Machine-learning estimates, not calculations

Cu(001) on Ta-ended Ta2B(001) (CuAl2 structure) by estimated r2SCAN+rVV10 (remark: this method has passed no lab check, and failed one on pairs that react) -> work of separation 4.26 J/m²